# Neural-network predictions for real and hypothetical materials

## BaRbTiAlSnO3 [P4/nmm], (102) surface
ML-r²SCAN results
vacuum work function: 2.53 eV

## Si₁₋ₓGeₓ (x = 0.59375)/Ge₁₋ₓSnₓ (x = 0.03125) heterostructure, (001) orientation, at the in-plane lattice constant of Ge
ML-HSE06+SOC results
remark: this method failed a lab check
CBO (second layer relative to the first layer): 0.22 eV